formula; symmetry; method; ΔH_f (incl. SOC) [eV per atom]
orthorhombic CaAg3Ir2; No. 47; ML-r2SCAN meta-GGA; -0.03
tetragonal Ba4SnS5; No. 79; ML-r2SCAN+rVV10; -2.06